Calculated results with some random noise added

When N at the O position next to Si at the Hf position (N_O–Si_Hf) in hafnium dioxide in Pca21, No. 29 is calculated with approximate HSE, the binding energy (positive if they attract) (N_O(+1) + Si_Hf(0) → N_O–Si_Hf(+1)) is 1.06 eV.